{"formula": "Ho3AsS2", "sg": "Immm", "xc": "ML-r2SCAN+rVV10", "remark": "4f moments left out", "magnetization M [μ_B/atom]": 0.00}
{"formula": "barium tantalum phosphide (Ba₄TaP₄)", "sg": "P4₂/nmc", "xc": "ML-r2SCAN+rVV10", "T_lum (film thickness 10 nm) [%]": 59}
{"formula": "Cd2MoO4(TeO3)", "sg": "P21", "case": "at 300 K", "xc": "ML-DFT-r2SCAN", "coherence contribution to lattice thermal conductivity in percent": 32}
{"formula": "intermetallic Mg₄PdZn", "sg": "P4/mcc", "xc": "ML-DFT-r2SCAN", "R at λ = 550 nm [%]": 82}